P2/c ScNbO4(010) on P212121 BaSiO3(001) was studied in ML-r²SCAN+rVV10 with HSE06 band edges, where its barrier height for holes going from ScNbO4 to BaSiO3 equals 0.3 eV.
ZrGeO4(001) [I41/a] on a BiVO4(010) [C2/c] substrate was studied in ML-r²SCAN+rVV10 with HSE06 band edges, where its barrier height for holes going from ZrGeO4 to BiVO4 equals -1.0 eV.
Within ML-r²SCAN+rVV10 with HSE06 band edges, Pnma SnS(100) on F-43m YNiBi(110) is found to have a barrier height for holes going from SnS to YNiBi of -1.0 eV.
PbI2(0001) [P63mc] on a CoCr2O4(110) [Fd-3m] substrate was studied in ML-r²SCAN+rVV10 with HSE06 band edges, where its barrier height for holes going from PbI2 to CoCr2O4 equals -0.2 eV.
Within ML-r²SCAN+rVV10 with HSE06 band edges, Fm-3m K2S(111) on Cmce Bi2TeO6(110) is found to have a barrier height for holes going from K2S to Bi2TeO6 of 1.0 eV.
Pnma SrSnO3(010) on I-4 ZnGa2Se4(100) was studied in ML-r²SCAN+rVV10 with HSE06 band edges, where its barrier height for holes going from SrSnO3 to ZnGa2Se4 equals 0.3 eV.
Ac2O3(0001) [P-3m1] on a ZnTe(110) [F-43m] substrate, coincidence cell 2 was studied in ML-r²SCAN+rVV10 with HSE06 band edges, where its barrier height for holes going from Ac2O3 to ZnTe equals -1.8 eV.
Within ML-r²SCAN+rVV10 with HSE06 band edges, VFeSb(110) [F-43m] on a C(110) [Fd-3m] substrate is found to have a barrier height for holes going from VFeSb to C of 0.3 eV.
ZnSe(110) [F-43m] on a MgSc2S4(110) [Fd-3m] substrate was studied in ML-r²SCAN+rVV10 with HSE06 band edges, where its barrier height for holes going from ZnSe to MgSc2S4 equals 1.0 eV.
GaF3(10-14) [R-3c] on a TiO2(112) [I41/amd] substrate was studied in ML-r²SCAN+rVV10 with HSE06 band edges, where its barrier height for holes going from GaF3 to TiO2 equals -2.7 eV.
Within ML-r²SCAN+rVV10 with HSE06 band edges, Na2HgO2(001) [I4/mmm] on a ScAlN2(010) [Pmc21] [wurtzite (10-10)] substrate is found to have a barrier height for holes going from Na2HgO2 to ScAlN2 of -1.3 eV.
I41/a SrMoO4(001) on P-4m2 AlInP2(100) [zincblende (110)] was studied in ML-r²SCAN+rVV10 with HSE06 band edges, where its barrier height for holes going from SrMoO4 to AlInP2 equals -3.6 eV.